{"compound": "hexagonal Sc₂Zr₂Al₃", "space_group": "#191", "system": "(11-21) facet", "method": "ML-RPBE", "RPBE ΔE_ads(*Cl) [eV]": -2.62}
{"compound": "cubic Sr₆ZrO₈", "space_group": "#225", "system": "Co_Zr center, at the defect's most favorable μ limit", "method": "ML-r2SCAN with HSE06 band edges", "remark": "further charges may be stable", "defect formation energy at mid-gap [eV]": 1.07}
{"compound": "monoclinic K₃BaTaTe₅As₂", "space_group": "#9", "method": "ML-r2SCAN+rVV10", "effective mass of holes [m₀]": 2.22}
{"compound": "orthorhombic NbRh₄Ga₃", "space_group": "#51", "method": "ML-r²SCAN", "ΔHf [eV per atom]": -0.67}
{"compound": "tetragonal Na₄CdO₃", "space_group": "#119", "system": "(112) facet", "method": "ML-r²SCAN", "ionisation energy [eV]": 3.06}
{"compound": "PtGe₂(110)/trigonal GeO₂(10-11) interface", "method": "ML-r2SCAN+rVV10 with HSE06 band edges", "remark": "this method failed a lab check", "electron barrier height [eV]": 1.45}
{"compound": "amorphous S₀.₇₃Ga₀.₂₅Sb₀.₀₂", "method": "ML-r2SCAN with HSE06's shift", "remark": "a learned potential made the glass; this method failed a lab check", "estimated optical gap E_opt from Tauc extrapolation [eV]": 1.94}
{"compound": "triclinic Hg₂H₅C₄SNO₅", "space_group": "#1", "system": "Oᵢ center", "method": "ML-r2SCAN with HSE06 band edges", "remark": "further charges may be stable", "charge-state transition level (−1/0) referenced to the VBM [eV]": 1.98}
{"compound": "monoclinic Mg₃Y₂MoO₉", "space_group": "#15", "method": "ML-r²SCAN", "total (electronic + ionic) dielectric constant": 21.4}
{"compound": "monoclinic LiSeO₃·H₂O", "space_group": "#14", "method": "ML-r2SCAN+rVV10", "remark": "without LO-TO splitting", "maximum zone-center phonon frequency (no LO-TO splitting) [1/cm]": 3615}
{"compound": "amorphous Sb45Ge31Ga24", "method": "ML-r2SCAN with HSE06's shift", "remark": "a learned potential made the glass; this method failed a lab check", "estimated optical gap E_opt from Tauc extrapolation [eV]": 0.32}
{"compound": "monoclinic CeBrCl₂", "space_group": "#11", "method": "ML-r2SCAN+U+rVV10", "estimated VBM–CBM gap [eV]": 1.83}
{"compound": "monoclinic BaBi₂S₄", "space_group": "#15", "method": "ML-r²SCAN", "effective mass of holes [m₀]": 1.98}
{"compound": "In0.25Ga0.75P/In0.25Al0.75P on GaAs(001)", "method": "ML-HSE06 + spin-orbit coupling", "remark": "this method failed a lab check", "valence band offset Ev(In₀.₂₅Ga₀.₇₅P) − Ev(In₀.₂₅Al₀.₇₅P) [eV]": 0.43}
{"compound": "trigonal Ca₂CdS₃", "space_group": "#164", "method": "ML-r2SCAN+rVV10", "K0 [GPa]": 69}
{"compound": "CuC3N7H2", "space_group": "P21/c", "method": "ML-r2SCAN+rVV10", "electron effective mass [m₀]": 5.1}